Estimates for ideal, clean interfaces

We ran surrogate r2SCAN+rVV10 on Bi2Ir2O7(110)/VTc(110) and found that its work of separation per unit area is 3.66 J/m^2. We ran surrogate r2SCAN+rVV10 on Cu2SnTe3(010)/MgF2(110) (remark: this method failed a lab check: work of separation) and found that its work of separation per unit area is 0.22 J/m^2. We ran surrogate r2SCAN+rVV10 on Ba2BiSbO6(01-12)/Sr3As4(110) and found that its work of separation per unit area is 1.09 J/m^2. When Sr(0001)/IrSi(101) is calculated with surrogate r2SCAN+rVV10, the work of separation per unit area is 2.26 J/m^2. When Ba(110) on V-ended SrVO3(001) (cubic perovskite structure) is calculated with surrogate r2SCAN+rVV10 (remark: this method has passed no lab check, and failed one on pairs that react), the interface separation energy is 2.14 J/m^2. We ran surrogate r2SCAN+rVV10 on ThP(100)/Ac2O3(0001) (remark: this method failed a lab check: work of separation) and found that its work of separation per unit area is 1.04 J/m^2. When cubic C(100)/TiS3(001) is calculated with surrogate r2SCAN+rVV10, the work of separation per unit area is 1.02 J/m^2. When P-3m1 Co2AlSi2(01-11) on Fd-3m SrPd2(111) is calculated with surrogate r2SCAN+rVV10, the work of separation per unit area is 2.13 J/m^2. When AlN(10-10)/AuBr(001) is calculated with surrogate r2SCAN+rVV10, the work of separation per unit area is 0.37 J/m^2. When Nb(100)/Li3Sb(111) is calculated with surrogate r2SCAN+rVV10 (remark: this method failed a lab check: work of separation), the work of separation per unit area is 1.4 J/m^2. We ran surrogate r2SCAN+rVV10 on YPd3(110)/rhombohedral BaTiO3(11-20) (remark: this method failed a lab check: work of separation) and found that its work of separation per unit area is 2.02 J/m^2. We ran surrogate r2SCAN+rVV10 on AgScSe2(0001)/BaCl2(100) and found that its work of separation per unit area is 0.41 J/m^2.